crystal & space group & functional & predicted band gap [eV] \\
\hline
Rb$_{2}$Ba$_{3}$ & C2/c, monoclinic & ML-HSE & 0.0 \\
Al$_{3}$Cd$_{8}$Sb$_{3}$P$_{2}$ & C2, monoclinic & ML-HSE & 0.3 \\
AgFe$_{3}$Nb$_{4}$O$_{12}$ & Im$\bar{3}$, cubic & ML-HSE & 0.0 \\
Sr$_{3}$Tl$_{2}$As$_{4}$ & C2/m, monoclinic & ML-HSE & 0.0 \\